- Hf4N5Ni in I4/m: ML-GGA-PBEsol incompressibility 264 GPa
- Al0.0625In0.9375P/In0.875Ga0.125As0.5625P0.4375 interface grown on Hg0.5625Zn0.4375S(110): ML-HSE06 + spin-orbit coupling (remark: this method failed a lab check) valence-band offset (In0.9375Al0.0625P minus In0.875Ga0.125As0.5625P0.4375) -0.41 eV